Surrogate-model predictions

With surrogate r2SCAN+rVV10, we obtain for tetragonal CuGaTe2 (103) on top of cubic FeSi (110) a work of separation per unit area of 1.6 J m⁻².

With surrogate r2SCAN+rVV10, we obtain for trigonal IrGe4 (0001) on top of orthorhombic ZnGeN2 (100) (remark: this method failed a lab check: work of separation) a work of separation per unit area of 2.23 J m⁻².